* Sn3N4 [Cm]: ML-r2SCAN meta-GGA electronic permittivity by r2SCAN 7.30
* Hf2TcIn(100) slab [P4/mmm]: ML-DFT (PBEsol) work function 3.67 eV
* Sr4P2Se [I41/amd]: ML-HSE06 hybrid DFT predicted band gap 1.76 eV
* a-Si-Ta-O (cation ratio Si:Ta = 82:18): ML-r2SCAN meta-GGA (remark: a learned potential made the glass) formation energy -2.92 eV/atom
* Ca0.5Pb0.5SnO3–PbSnO3 heterointerface grown on SrTiO3(001): an ML model of a dielectric-dependent hybrid with spin–orbit coupling (remark: this method failed a lab check) hole barrier from the first layer into the second 0.28 eV
* CaPtGe4 [Cmcm]: ML-r2SCAN meta-GGA plasma frequency 4.72 eV
* ordered Ba0.5Sr0.5F2(100) slab [C2/c]: ML-r2SCAN+rVV10 surface energy 0.59 J/m²
* Zn6GeSi2Se12(110) slab [I-42m]: ML-r2SCAN+rVV10 ionization potential 5.81 eV
* NH4W(N2H5)S4 [Pnma]: ML-r2SCAN+rVV10 shear modulus 8.8 GPa
* NaPO3 [P-1], sodium-site chromium (CrNa), at the allowed chemical potentials that minimize its formation energy: ML-r2SCAN with HSE06 band edges (remark: further charges may be stable) formation energy with Fermi level in mid gap 1.46 eV
* CsFrSn2Sb2 [P3m1]: ML-r2SCAN+rVV10 mean electron effective mass 0.223 electron masses
* FePbO3 [Cc]: ML-r2SCAN+U, with HSE06's ε∞ static dielectric constant 30.8
* AlGaP (Al content 50%)–AlAsP (P content 68.75%) heterointerface grown on GaAs(110): ML-HSE06 with spin–orbit coupling (remark: this method failed a lab check) hole barrier from the first layer into the second 0.16 eV
* Mn3(VO4)2 [P21/c], (010) surface: ML-r2SCAN+U surface energy 0.74 J/m²
* MgAu3Al2 [P4/mmm]: ML-r2SCAN meta-GGA plasma frequency 7.75 eV
* K3In2Te4 [I-4m2]: ML-r2SCAN meta-GGA formation energy -0.89 eV per atom
* film of cubic HfO2 (111) on cubic La2O3 (110): ML-r2SCAN+rVV10 (remark: this method failed a lab check) work of separation 1.42 J/m²
* W-Zr-Ni metallic glass (39 at.% Zr and 10 at.% Ni, balance W): ML-r2SCAN meta-GGA (remark: a learned potential made the glass; the modulus is about 15% above a fully relaxed glass's) Young's modulus 118 GPa
* BaS3 [P-421m], Cl on S's site, in the growth that favours it most: ML-r2SCAN+rVV10 with HSE06 band edges (remark: further charges may be stable) formation energy with Fermi level in mid gap 1.05 eV
* cubic SrS (100)/monoclinic Ga2O3 (100) heterointerface: ML-r2SCAN+rVV10 with HSE06 band edges valence offset (film less substrate) 2.20 eV
* ZrPdBi4 [I422]: ML-r2SCAN+rVV10 shear modulus 24.4 GPa
* ML MoTe2–a-Ti0.7Ge0.3O2 interface: ML-r2SCAN with hybrid band edges (remark: a learned potential made the glass; this method failed a lab check) electron barrier 0.20 eV
* film of cubic SrF2 (110) on orthorhombic InGaN2 (010) [wurtzite (10-10)]: ML-r2SCAN+rVV10 (remark: this method failed a lab check) work of separation 0.87 J/m²
* ordered BeSe0.25S0.75 [Pmn2_1], S–Se antisite pair, charge: 0: ML-r2SCAN+rVV10 energy to exchange two nearby atoms -0.04 eV
* trigonal SrMg2Sb2 (0001)/TiO2 (101) [I4_1/amd] heterointerface: ML-r2SCAN+rVV10 with HSE06 band edges valence offset (film less substrate) 3.51 eV
* ZnIn2Se4 [P-42m], zinc self-interstitial (Zn_i): ML-r2SCAN with HSE06 band edges (remark: further charges may be stable) transition level above valence band (0/-1) 2.15 eV
* BaLaGePt6 [C2/m]: ML-r2SCAN meta-GGA bulk modulus 126 GPa
* Al0.0625Ga0.9375As0.4375Sb0.5625–AlAs heterointerface grown on In0.25Al0.75As(001): ML-HSE06 with spin–orbit coupling (remark: this method failed a lab check) hole barrier from the first layer into the second 1.10 eV
* ZnReN2 [P6_3/mmc]: ML-r2SCAN meta-GGA predicted band gap 0.00 eV
* NaYS2(10-11) slab [R-3m], from the bulk band edges: ML-HSE06 hybrid DFT ionization potential 5.77 eV
* CuGa2/3C-SiC (110) contact: ML-r2SCAN with HSE06 band edges (remark: this method failed a lab check) electron barrier 0.72 eV
* CuZn6Ni [Amm2]: ML-r2SCAN meta-GGA plasma frequency 7.29 eV